Estimates, from a fitted model

# ML-estimated mean atomic volume [Å³]
Li0.8Ni0.2Mg2Tl is 21
LiNdRb2Cl6 is 28
P-1 BaCd3Se4S12 is 25
CdHSi2O3 is 14.0
In3Cu2H10N14 is 10.5
SbH12C5Te2Br3 is 15.4
NaSr4ClO4 is 18.3
Pmn21 Cd2Ga0.75Al0.25AgS4 is 23
V5CdH20NO22 is 9.9
Zn2PtN2 is 11.9
YLi3Nb2O8 is 11.5
SrH2O2 is 12.0
LiMgCoAu is 14.7
Li2CuTa2O7 is 10.5
LaNi4Sb9Sn3 is 23
SrCa3O is 32